1. TiRhAs2 (Pnma): ML-r2SCAN meta-GGA ε<sub>2</sub> at 1.5 eV excluding the intraband (Drude) term 24.1
2. Sr(001) on top of Al-terminated LiAlO<sub>2</sub>(101): ML-r2SCAN+rVV10 (remark: this method failed a lab check) W<sub>ad</sub> (capped at 2γ_metal) 0.89 J m-2
3. Re(0001) on top of K-terminated KMgF<sub>3</sub>(001): ML-r2SCAN+rVV10 equilibrium interface separation d<sub>eq</sub> 3.36 angstrom
4. Rb<sub>2</sub>SnTe<sub>3</sub>O<sub>12</sub> (R-3m, No. 166): ML-HSE06 hybrid DFT predicted band-gap energy (incl. SOC) 2.82 eV